Calculated results with some random noise added

According to approximate HSE06, Zn on the Sn site in cassiterite (SnO2) has a (-1/-2) level measured from the valence band maximum of 1.48 eV.
At the approximate HSE06 level, a complex of substitutional Lu on the Hf sublattice and Si replacing a Hf atom in monoclinic HfO2 in P21/c (remark: some electrons of Lu_Hf–Si_Hf(-2) may be the host's own) shows a position of the -1/-2 level above the VBM of 4.75 eV.
At the approximate HSE06 level, a nearest-neighbor pair of interstitial sodium and gold substituting for silicon in diamond cubic Si shows a ε(0/-1) − E_V of 1.42 eV.
At the approximate HSE06 level, a nearest-neighbor pair of an O vacancy and a Nb atom occupying a Zr site in monoclinic ZrO2 shows a ε(+3/+2) − E_V of 2.69 eV.
At the approximate HSE06 level, a complex of an Y atom occupying a La site and the La vacancy in hexagonal La2O3 (remark: the host may rearrange around Y_La–v_La(-1)) shows a thermodynamic charge transition level (-1/-3) from the valence band of 1.62 eV.
At the approximate HSE06 level, Si in place of one In atom next to the In vacancy in bixbyite In2O3 in Ia-3 (remark: the host may rearrange around Si_In–v_In(+1)) shows a thermodynamic charge transition level (+1/-2) from the valence band of 2.19 eV.
According to approximate HSE06, gallium on the arsenic site next to tellurium on the arsenic site in zinc-blende GaAs has a E(0/-1) − E_VBM of 1.08 eV.
At the approximate HSE06 level, B on Si's site next to a vacancy of Ge in zinc-blende SiGe (an ordered alloy) (remark: B_Si–v_Ge(0) can rearrange into a lower defect; B_Si–v_Ge(-1) can rearrange into a lower defect) shows a 0/-1 charge-state transition energy above the VBM of 0.78 eV.
According to approximate DFT-HSE06, a complex of a substitutional F impurity at the C site and a substitutional vanadium impurity at the Si site in 4H-carborundum in P63mc, No. 186 has a transition level above valence band (0/-1) of 2.4 eV.
At the approximate HSE06 level, the Cl-on-O substitution directly beside Zr on the Al sublattice in corundum (Al2O3) (remark: Cl_O–Zr_Al(-2) has rearranged away from the named sites; the host may rearrange around Cl_O–Zr_Al(-2); some electrons of Cl_O–Zr_Al(-3) may be the host's own) shows a position of the -2/-3 level above the VBM of 7.99 eV.
According to approximate HSE06, a complex of C in place of one O atom and W substituting for Hf in HfZrO4 in Pc (an ordered alloy) (remark: some electrons of C_O–W_Hf(-4) may be the host's own) has a transition level for -2/-4 relative to the VBM of 5.23 eV.
At the approximate HSE06 level, a nearest-neighbor pair of tin replacing an indium atom and sulfur replacing a phosphorus atom in zinc-blende InP shows a +2/0 level relative to the VBM of 0.97 eV.
According to approximate HSE06, the C_B-Mg_B pair in cubic BN has a ε(+1/0) − E_V of -0.31 eV.
At the approximate HSE06 level, F on O's site next to N on O's site in rhombohedral LaAlO3 shows a +5/+4 charge-state transition energy above the VBM of 0.75 eV.
At the approximate HSE06 level, a complex of an O atom occupying a N site and the N vacancy in orthorhombic Si2N2O shows a 0/-1 thermodynamic level (from VBM) of 4.81 eV.
According to approximate HSE06, substitutional As on the Ge sublattice paired with a N atom occupying an O site in rutile GeO2 has a (+1/0) level measured from the valence band maximum of 2.09 eV.
At the approximate HSE06 level, substitutional B on the Al site paired with one Li atom in place of a host Al atom at nearest-neighbour distance in wurtzite AlN shows a transition level for 0/-1 relative to the VBM of 1.8 eV.
At the approximate HSE06 level, a nearest-neighbor pair of a H atom at an interstitial site and a vacant O site in cubic Y2O3 in Ia-3 (remark: the atom fills the vacancy) shows an energy of the +3/+1 transition above the valence band top of 2.65 eV.
According to approximate HSE06, S replacing a C atom beside Mg at a C site in C in Fd-3m has a location of ε(+2/+1) above the valence band edge of 0.82 eV.
According to approximate HSE06, a lithium atom occupying a beryllium site beside lithium at a beryllium site in wurtzite BeO has a transition level for 0/-1 relative to the VBM of 0.57 eV.
According to approximate HSE06, Zn occupying one Ga site adjacent to a single As atom replacing N in wurtzite GaN (remark: As_N–Zn_Ga can rearrange into a lower defect) has a transition level above valence band (+1/0) of 0.52 eV.
According to approximate HSE06, a complex of a vacant gallium site and an extra, interstitial hydrogen atom in zinc-blende GaP has a transition level above valence band (-1/-2) of 0.87 eV.
At the approximate HSE06 level, a single La atom replacing Hf next to Si occupying one Hf site in HfSiO4 in I41/amd shows a transition level above valence band (0/-1) of 1.1 eV.
According to approximate HSE06, O on S's site next to a vacancy of S in 2H-WS2 in P63/mmc has a ε(0/-1) referenced to the valence band edge of 0.86 eV.